# ML estimates for possibly hypothetical materials (not calculations)

ML-r2SCAN predicts that YScAu (space group Pnma) has a bulk modulus of 80 GPa. ML-r2SCAN predicts that IrZn4C3 (space group Pc) has a bulk modulus of 133 GPa.